ISe$_4$Sn$_4$ (I4/m, No. 87)
functional: ML-r2SCAN+rVV10
ω$_p$: 2.86 eV

BaGa$_{16}$Gd$_7$La$_{16}$ (R3m, No. 160)
functional: ML-DFT (r2SCAN)
ω$_p$: 1.47 eV

Hf$_2$Mn (P-3m1, No. 164)
functional: ML-DFT (r2SCAN)
ω$_p$: 2.36 eV

Cr$_2$KTe$_4$ (P-3m1, No. 164)
functional: ML-DFT (r2SCAN)
ω$_p$: 2.39 eV

SrAg2Zn (P4/mmm)
functional: ML-DFT (r2SCAN)
ω$_p$: 6.08 eV

Cu$_2$MnPd$_8$ (C2/m, No. 12)
functional: ML-DFT (r2SCAN)
ω$_p$: 3.74 eV

Mg$_6$TiY (P4/mmm, No. 123)
functional: ML-DFT (r2SCAN)
ω$_p$: 2.95 eV

Th2Al6IrPd3 (P-1)
functional: ML-DFT (r2SCAN)
ω$_p$: 3.58 eV